Machine-learning estimates, not calculations

Calculations on the Cl–H complex (Cl_O–H_i) in fluorite CeO2 with ML-hybrid DFT (HSE06) yield a complex binding energy for Cl_O (q = +1) + H_i (q = +1) -> (Cl_O-H_i) (q = +2) (positive means attraction) of 0.24 eV.
With surrogate hybrid DFT (HSE06), we obtain for the Na–Re complex (Na_Ga–Re_Ga) in zinc-blende GaAs (remark: shallow levels aren't counted) a transition level ε(1-/2-) measured from the VBM of 1.19 eV.
With surrogate hybrid DFT (HSE06), we obtain for the Ba–Ga complex (Ba_Si–Ga_Si) in alpha-quartz SiO2 (P3221) a complex binding energy for neutral pair from neutral constituents (positive means attraction) of 1.96 eV.
Calculations on C on Si's site next to Cl on C's site in 3C-SiC (F-43m) with ML-predicted hybrid DFT (HSE06) (remark: shallow levels aren't counted) yield a transition level ε(3+/2+) measured from the VBM of 0.62 eV.